Machine-learning estimates, not calculations

crystal; method; remark; interfacial work of separation [J m-2]
Rh (111)/SrCaSi (001) interface; surrogate r2SCAN+rVV10; this method failed a lab check: work of separation; 2.93
Cr5B3 (112)/monoclinic BiVO4 (11-1) interface; surrogate r2SCAN+rVV10; this method failed a lab check: work of separation; 2.19